Rough figures, taken from calculations and perturbed at random

[approximate DFT-r2SCAN] zinc blende cadmium telluride, Sb_{i} diffusion, charge state +3: E_mig for 3D diffusion = 0.57 eV
[approximate DFT-r2SCAN] bixbyite scandium oxide, La_{i} diffusion, charge state +3: E_mig for 3D diffusion = 2.6 eV
[approximate DFT-r2SCAN] zinc blende ZnTe, Ga_{i} diffusion, charge state +1: E_mig for 3D diffusion = 1.27 eV
[approximate DFT-HSE06] InP (F-43m), Pt migration by the interstitial mechanism, zinc-blende, charge +1, unpaired electrons: 1: E_mig for 3D diffusion = 0.61 eV
[approximate DFT-r2SCAN] SiC (F-43m), F migration by the interstitial mechanism, 3C, charge -1 (remark: At the lowest form or the saddle a carrier is only weakly bound, and spreads over much of the supercell; At the highest saddle the closed shell isn't the lowest electronic state): E_mig for 3D diffusion = 2.55 eV
[approximate DFT-HSE06] GeO2 (P42/mnm), Zr migration by the interstitial mechanism, rutile, charge +4 (remark: In r2SCAN a form with the displaced host atom further from the guest, or the host further rearranged, lies up to 0.6 eV below the lowest compact form): E_mig for 3D diffusion = 1.79 eV
[approximate DFT-r2SCAN] monoclinic hafnium oxide, interstitial vanadium diffusion, charge state +2, unpaired electrons: 3: migration barrier Em in the [1 0 1] direction = 3.01 eV
[approximate DFT-HSE06] diamond-cubic silicon, interstitial vanadium diffusion, charge state +2, unpaired electrons: 3: E_mig for 3D diffusion = 2 eV